Estimates for ideal, clean interfaces

{"compound": "YZn(100)/LaSn3(100) interface", "method": "surrogate r2SCAN+rVV10", "work per unit area to separate the interface into two free surfaces [J/m2]": 2.6}
{"compound": "V3S(110)/Sc3InN(100) interface", "method": "surrogate r2SCAN+rVV10", "work per unit area to separate the interface into two free surfaces [J/m2]": 3.4}